ML estimates for materials that may not exist (not calculations).

Sr3Be17Zn2Ru2Rh3 in Cm
functional: ML-r2SCAN
electrical resistivity times electron mean free path (ρ·λ) for transport along the best axis: 14.4 ×10⁻¹⁶ Ω m²